Surrogate-model predictions

* Ba<sub>2</sub>PdF<sub>6</sub>(100) [Cmce]/LiF(100) [Fm-3m] interface: estimated r²SCAN+rVV10 ideal work of separation 0.3 J/m^2
* AuZn(100) [Pm-3m]/CdTe(110) [F-43m] interface: estimated r²SCAN+rVV10 (remark: this method failed a lab check: work of separation) ideal work of separation 0.9 J/m^2
* Pm-3m YMg(100) on Pm-3m ErMg(100): estimated r²SCAN+rVV10 ideal work of separation 2.5 J/m^2
* Pt<sub>3</sub>Sn(111)/SiC(110) (zinc blende type): estimated r²SCAN+rVV10 (remark: this method failed its lab check) ideal work of separation 3.3 J/m^2